* Au2Pd4ZnSn3 (P-4m2): ML-r²SCAN ε″ (interband, 3 eV) 9.0
* orthorhombic Cr6 Si3 Ta2 (Ibca): ML-r²SCAN ε″ (interband, 3 eV) 20.9
* cubic Ni3 O12 Sc4 Sr1 (Im-3): ML-r²SCAN+U ε″ (interband, 3 eV) 2.30
* LaPtIn (Pnma): ML-r²SCAN ε″ (interband, 3 eV) 12.3
* Bi2AlSe4 (R-3m): ML-r²SCAN+rVV10 ε″ (interband, 3 eV) 19.8
* tetragonal Mn1 Ru2 Te9 (P4/mmm): ML-r²SCAN ε″ (interband, 3 eV) 17.4
* Sc4SiAu2Se (P2/m): ML-r²SCAN ε″ (interband, 3 eV) 9.6
* hexagonal Hf1 Rh6 Si4 (P-6m2): ML-r²SCAN ε″ (interband, 3 eV) 15.3
* tetragonal Cu1 Ni2 Y3 (P4/mmm): ML-r²SCAN ε″ (interband, 3 eV) 8.7
* tetragonal Cu4 In1 Pd5 (P4/mmm): ML-r²SCAN ε″ (interband, 3 eV) 9.1
* cubic Cr1 Ge1 V6 (Pm-3): ML-r²SCAN ε″ (interband, 3 eV) 20.3
* cubic Sc1 Te1 (Fm-3m): ML-r²SCAN ε″ (interband, 3 eV) 3.42